# Output of a DFT surrogate for materials that may not exist (not first-principles results)

ML-r2SCAN+rVV10 run on NiAl(110)/bixbyite-structured In2O3(110) (remark: this method failed a lab check) finished: work of separation = 1.86 J/m²
ML-r2SCAN+rVV10 run on Rh(001) on TaB(111) (CrB structure) (remark: this method failed a lab check) finished: work of separation = 5.53 J/m²
ML-r2SCAN+rVV10 run on Zn(0001)/LaOBr(001) (remark: this method failed a lab check) finished: work of separation = 0.28 J/m²
ML-r2SCAN+rVV10 run on Ta(110) on Ga2O3(010) (β-gallia structure) (remark: this method failed a lab check) finished: work of separation = 3.48 J/m²